Surrogate-model predictions (not calculations).

Calculations on Y3N2 (01-15) in R-3m, No. 166 with ML-r2SCAN meta-GGA yield an adsorption energy of S by r2SCAN of -3.8 eV.
With ML-RPBE, we obtain for Co3CuNb2 (10-10) in P63/mmc, No. 194 an adsorption energy of O by RPBE of -2.0 eV.
Calculations on the molybdite-type MoO3(100)/Ag(111) interface with ML-r2SCAN+rVV10 with HSE06 band edges yield an electron barrier of 0.4 eV.
Calculations on the interchange of one Al atom and one B atom in AlLi2BS4 in I-4, No. 82 (charge: 0) with ML-r2SCAN meta-GGA yield an energy to exchange two nearby atoms of 0.1 eV.
Calculations on a-Ta0.9Er0.1O2.4 on top of 1L WS2 with ML-r2SCAN with hybrid band edges (remark: a learned potential made the glass; this method failed a lab check; 4f levels left out) yield an electron barrier of 0.8 eV.
With ML-r2SCAN+rVV10 with HSE06 band edges, we obtain for pyrochlore La2Zr2O7(110)/1:2 ordered perovskite Ba3MgNb2O9(10-12) a valence offset (film less substrate) of 0.1 eV.
With ML-r2SCAN with HSE06 band edges, we obtain for Sb on Ge's site in Hf4Zn8Si3GeO24 in C2/m (remark: further charges may be stable) a transition level above valence band (+1/0) of 4.0 eV.
With ML-GW (G0W0@r2SCAN), we obtain for SrPdIO6 in C2 a predicted band gap of 2.4 eV.
Calculations on the fluorite-type CaF2(110)/CoAl(110) interface with ML-r2SCAN+rVV10 (remark: this method failed a lab check) yield a work of separation of 0.5 J/m².
With ML-r2SCAN meta-GGA, we obtain for SbPd4In in C2/m a predicted band gap of 0.0 eV.
With ML-r2SCAN meta-GGA, we obtain for the interchange of one Pd atom and one Zr atom in PdZrMg2 in F-43m, No. 216 (charge: 0) an energy to exchange two nearby atoms of 1.7 eV.
With ML-DFT (PBEsol), we obtain for ZrCuNi4H2 in P4/nmm a shear modulus of 75 GPa.
With ML-r2SCAN+rVV10, we obtain for Sb12H16Cl2N2Na2O7S2 in C2, No. 5 a shear modulus of 9 GPa.
With ML-HSE06 hybrid DFT, we obtain for VNb2O5 (01-3) in P1, No. 1 (from the bulk band edges) an ionization potential of 4.4 eV.
With ML-r2SCAN+D3, we obtain for amorphous Si31Po44S25 (remark: a learned potential made the glass) a formation energy of -0.2 eV/atom.
Calculations on BiAl0.75Sc0.25O3/SrTiO3, (001) orientation, at the in-plane lattice constant of YGaO3 with an ML model of a dielectric-dependent hybrid with spin–orbit coupling (remark: this method failed a lab check) yield an electron barrier from the first layer into the second of -0.2 eV.
With ML-r2SCAN meta-GGA, we obtain for amorphous Zr35Ni27Sn23Nb15 oxide (remark: a learned potential made the glass) a static dielectric constant of 19.
With ML-HSEsol, we obtain for Ni3Y3Sb4 in R3m, No. 160 a formation energy of -0.9 eV per atom.
With ML-r2SCAN meta-GGA, we obtain for Ba7Mg5 in Cmmm a formation energy of 0.0 eV per atom.
Calculations on YLaAs2O8 in I-4m2, No. 119 with ML-r2SCAN meta-GGA yield a formation energy of -2.6 eV per atom.
With ML-r2SCAN meta-GGA, we obtain for YPtSn2 in Cmcm a shear modulus of 28 GPa.
With ML-r2SCAN+rVV10, we obtain for H21N12Se67 glass (2.361 g/cm3) (remark: a learned potential made the glass) a Young's modulus of 30 GPa.
With ML-r2SCAN meta-GGA, we obtain for V2Pd9Au in P4/mmm a predicted band gap of 0.0 eV.
With ML-r2SCAN meta-GGA, we obtain for HfAlN in P4/nmm a formation energy of -1.2 eV per atom.
Calculations on ordered BeTe0.75S0.25 in P-4m2, No. 115 with ML-r2SCAN meta-GGA yield a static dielectric constant of 8.
Calculations on AlGaN (Al content 43.75%)/ZnO, (0001) orientation, at the in-plane lattice constant of ZnO with ML-HSE06 with spin–orbit coupling (remark: this method failed a lab check) yield a hole barrier from the first layer into the second of -0.2 eV.
With ML-HSE06, on the structure from r2SCAN+rVV10, we obtain for Ga5SbTe3As2 in P-1, No. 2 an electronic permittivity in HSE06 of 11.
With ML-r2SCAN meta-GGA, we obtain for V5Ge3C in P63/mcm, No. 193 a shear modulus of 119 GPa.
Calculations on V2Zn3O8 in C2/m, No. 12 with ML-r2SCAN meta-GGA yield a static dielectric constant of 15.
With ML-r2SCAN+rVV10, we obtain for NiLaBaSe3 in Cmcm, No. 63 a hole mass of 2.9 m_e.
Calculations on BaCuSeO5H in P21/m, No. 11 with ML-r2SCAN meta-GGA yield a bulk modulus of 47 GPa.
With ML-r2SCAN meta-GGA, we obtain for crystalline OsRh on top of a-Al2O3 (remark: a learned potential made the glass; this method failed a lab check) an effective work function of 5.1 eV.